FrLa2Cr2AgS7 in P-1, triclinic by ML-GW (G0W0@r²SCAN) → predicted electronic band gap 2.1 eV
Si2O(PO4)2 in Pmc2_1, orthorhombic, at T = 300 K by ML-r2SCAN meta-GGA → monoisotopic lattice thermal conductivity 5 W m⁻¹ K⁻¹
Ba4Ca3IClF12 in P-6, (12-30) surface by ML-r2SCAN meta-GGA → surface energy γ 0.5 J/m²
P42/mnm FeF2(101) on C2/c Nb2O5(100) by ML-r²SCAN+rVV10 with HSE06 band edges → VBO (film − the substrate) 2.2 eV
ScRh on ZnSe(001) by ML-r2SCAN meta-GGA → specific interface energy γ_i 0.2 J/m²
Ca4YPt5 in P4/mmm, tetragonal by ML-r2SCAN meta-GGA → formation energy from the elements -1.0 eV/atom
LiUO2(PO4) in P-1, triclinic by ML-r2SCAN meta-GGA (remark: without LO-TO splitting) → highest Γ-point phonon frequency 1135 cm-1
crystalline Zr3TiC4 deposited on a-ZrO2 by ML-r2SCAN meta-GGA (remark: a learned potential made the glass) → unrelaxed work of separation 2.4 J/m²
Fm-3m NbN(100) on top of F-43m AlAs(100) by ML-r²SCAN+rVV10 (remark: this method failed a lab check) → W_sep 1.4 J/m²
KV5Se8 in Cm, monoclinic by ML-r2SCAN meta-GGA → predicted electronic band gap 0.0 eV
β-In0.25Ga1.75O3/β-Al1.25In0.5Ga0.25O3 on β-In0.25Ga1.75O3(010) by an ML model of a dielectric-dependent hybrid with spin–orbit coupling (remark: this method failed a lab check) → CBO (second layer − the first layer) 0.6 eV
AlVO4 in P2/c, (001) surface by ML-r²SCAN+U → surface energy γ 1.0 J/m²
CaPb3 on β-Ga2O3(-201) by ML-r2SCAN meta-GGA → specific interface energy γ_i -1.5 J/m²
Sc3CuAl3 in Imm2, orthorhombic by ML-r2SCAN meta-GGA → plasma frequency ω_p 3.5 eV
P-3m1 La2O3(0001) deposited on Pna2_1 ZnGeN2(010) by ML-r²SCAN+rVV10 with HSE06 band edges → VBO (film − the substrate) -1.0 eV
Ti33N40 in P4/nbm, tetragonal, neutral N monovacancy (V_N), N-rich chemical potentials by ML-r2SCAN meta-GGA → energy of formation 0.7 eV
amorphous Y0.69B0.21Hf0.1O1.55 by ML-r²SCAN+rVV10 (remark: a learned potential made the glass) → mass per unit volume 5.3 g cm⁻³
Hf2NbWC4(012) in Pmmn, orthorhombic by ML-r2SCAN meta-GGA → surface energy γ 2.3 J/m²
GaN(10-10) contacted by Er3Si5 by ML-r²SCAN with HSE06 band edges (remark: this method failed a lab check; 4f levels left out) → electron barrier height 0.7 eV
Ni(111) deposited on C-terminated tungsten carbide-type MoC(0001) by ML-r²SCAN+rVV10 (remark: this method failed a lab check) → W_sep 5.9 J/m²
SrRe2O8 in P-3m1, trigonal by ML-r²SCAN+rVV10 → effective mass of a hole (m*_h) 5 m_0
FeNi2B3 in Cmcm, (100) surface by ML-r2SCAN meta-GGA → surface energy γ 2.4 J/m²
CaAu2Si in Cmcm, orthorhombic by ML-r2SCAN meta-GGA → plasma frequency ω_p 4.4 eV
amorphous Si0.59Ge0.31Sr0.1O1.9 by ML-r2SCAN meta-GGA (remark: a learned potential made the glass) → DC dielectric constant 5.6
TiWMnIr9 in R3m by ML-r2SCAN meta-GGA → shear modulus 187 GPa
junction between CaZrO3 and BaTi0.75Sn0.25O3, pseudomorphic on Ba0.5Pb0.5TiO3(001) by an ML model of a dielectric-dependent hybrid with spin–orbit coupling (remark: this method failed a lab check) → CBO (second layer − the first layer) -2.3 eV
Pa3Cr2B10C3(100) in Cmmm, orthorhombic by an ML model of the study of adsorption in HSE06 (starting from r²SCAN's structures) → OH adsorption energy (HSE06) -1.8 eV
Aea2 Si2CN4(100) on Pnma CaH2(001) by ML-r²SCAN+rVV10 with HSE06 band edges → VBO (film − the substrate) -0.5 eV
Cu2SbAlS4 in I-42m, tetragonal by ML-r2SCAN meta-GGA (remark: without LO-TO splitting) → highest Γ-point phonon frequency 428 cm-1
diamond(110) contacted by TiP by ML-r2SCAN meta-GGA → specific interface energy γ_i 3.9 J/m²
YAg3Al2 in Cmmm, (010) surface by an ML model of the study of adsorption in HSE06+D4 (starting from r²SCAN's structures) → adsorption energy ΔE_H calculated with HSE06+D4 -0.6 eV
amorphous Ge0.18Si0.18Te0.64 by ML-HSE06 hybrid DFT (remark: a learned potential made the glass) → predicted E_gap (excl. tail states) 1.5 eV